Approximate values from a learned model for materials that may not exist (not first-principles results):

crystal  space group  case  method  remark  result
Bi3InNa4O24Si8  P2, monoclinic  -  ML-DFT (r2SCAN)  -  κ_L (avg., isotopically pure, 300 K, r2SCAN-BTE) 1.8 W m-1 K-1
Ge15Ni6Ta5  Amm2, orthorhombic  -  ML-DFT (PBEsol)  -  enthalpy of formation -0.3 eV per atom
Ca3Ta on amorphous ZrO2  -  -  ML-DFT (r2SCAN)  a learned potential made the glass  work per unit area to separate the interface without relaxation 3.5 J m-2
GaLiMgTe3  Cm, monoclinic  -  ML-G0W0 with spin-orbit coupling  -  estimated E_gap 2.3 eV
Ru3Ti on amorphous HfO2  -  -  ML-DFT (r2SCAN)  a learned potential made the glass  work per unit area to separate the interface without relaxation 2.7 J m-2
Ca2FePt4Sc3  P-4m2, tetragonal  -  ML-DFT (r2SCAN)  -  estimated E_gap 0.0 eV
ClH2O2Tb  P21/m, monoclinic  -  ML-DFT (r2SCAN)  without LO-TO splitting  highest-frequency Γ mode without LO–TO splitting 3775 cm⁻¹
Al2AsLa5Ni10Sb  C2/m, monoclinic  -  ML-DFT (LDA)  -  enthalpy of formation -0.6 eV per atom
Ca2PtSr  Cmcm, orthorhombic  -  ML-DFT (r2SCAN)  -  average linear thermal expansion coefficient at room temperature 16 ×10⁻⁶ K⁻¹
N4Ti2Zr  Cmcm, orthorhombic  -  ML-DFT (r2SCAN)  -  high-frequency dielectric constant 15
a-Ti-Si-O (cation ratio Ti:Si = 61:39)  -  -  an ML model of a learned potential  -  density ρ 3.2 g cm⁻³
AuNa2Sb  Cmcm, orthorhombic  Cr-on-Na substitution, growth conditions giving the lowest defect formation energy  ML-r2SCAN+rVV10 with HSE06 band edges  further charges may be stable  energy of defect formation with the Fermi level at the gap centre 1.2 eV
lithium iron arsenate (LiFeAsO4)  Fdd2, orthorhombic  (1 1 1) slab  ML-r2SCAN+U+rVV10  -  surface energy σ 0.8 J m-2
Cr3B7O13Cl  F-43c  at 300 K  ML-r2SCAN+U  -  lattice contribution to thermal conductivity in the isotopically pure limit 4 W m-1 K-1
(2 0 -1) PPt3 surface  C2/m, monoclinic  -  ML-DFT (r2SCAN)  -  electron work function 5.3 eV
ThOTe(001) deposited on CaO2(001), fit 2  -  -  ML-r2SCAN+rVV10  this method failed a lab check  work of separation per unit area 0.3 J m-2